Estimates, from a fitted model

Each compound, then its ML-estimated average volume per atom [Å³]
OsNa2Cl4O2 21
LiSiAg4BrO6 14.0
CrSr2KF8 (P2_1/c) 14.9
AgVGeO5 12.5
V3ClO12 15.0
Mo14PdBr16 25
V6Co7Li4O24 10.8
TlH6C2TeBr3 18.3
PtHg2K2I8 39
Y2SrGeO5 14.4
KI3 44
GdTi2 22
Rh4Dy3Al12 16.7
SmCsI3 (P6_3/mmc) 45
Mg4AgAs3 21
LiB5.25Al0.75H6 9.8
Al12La3Ir4 18.1
K2SO3 17.3
InNi2Ta 14.3
Sn3Mn2O10 10.8
ErPSe3 (P2_1/c) 25
NbPtN 12.5
Co3LiP3O12 11.0
Cr12FeH12C26Cl4O2 12.1